A fitted model's guesses for materials that may not exist.

Within an ML model of a dielectric-dependent hybrid+SOC, β-Al1.25Ga0.75O3/β-Al0.75In0.5Ga0.75O3 on β-Al0.5In0.5GaO3(010) (remark: this method failed a lab check) is found to have a CBO (β-Al0.75In0.5Ga0.75O3 − β-Al1.25Ga0.75O3) of -1.13 eV.
Within an ML model of a dielectric-dependent hybrid+SOC, the β-Al0.25In0.25Ga1.5O3/β-In0.25Ga1.75O3 interface, coherently strained to (010)-oriented β-AlIn0.5Ga0.5O3 (remark: this method failed a lab check) is found to have a CBO (β-In0.25Ga1.75O3 − β-Al0.25In0.25Ga1.5O3) of -0.21 eV.